Formula	Symmetry	Case	Method	Remark	Result
amorphous SiO2/HfO2 with an oxide layer of 75% Ge and 25% Ag	-	-	ML-DFT-r2SCAN	a learned potential made the glass; this method failed a lab check; the HfO2 is largely crystalline	Vth change -0.489 V
Mg2MnPbS4(001) slab	I-42m	from the bulk band edges	ML-DFT-r2SCAN	-	ionization potential (IP) 5.83 eV
Nd4MnOSe6	P63mc	(11-20) surface, from the bulk band edges	ML-DFT-r2SCAN	4f levels left out	ionization potential (IP) 5.57 eV
Fe2NiAl(001) slab	P4/mmm	-	ML-DFT-r2SCAN	-	work function φ 4.28 eV
NaLaPrZn2GaS7	P4/nmm	-	ML-r²SCAN+rVV10	-	m_e* 0.39 m_e
Bi3Ir8Sb5Se5S3	C2/m	-	ML-HSEsol	-	estimated electronic band gap 0.99 eV
Y4IrIn	F-43m	-	ML-DFT-r2SCAN	-	estimated electronic band gap 0.00 eV
Ge2N(0001) slab	P63/mmc	-	ML-DFT-r2SCAN	-	E_surf 0.16 J m⁻²